Approximate values from a learned model for possibly hypothetical materials

With an ML model of a learned potential, we obtain for melt-quenched amorphous SiMgTiOx (Si:Mg:Ti = 84:10:6) a density of 2.25 g/cm³.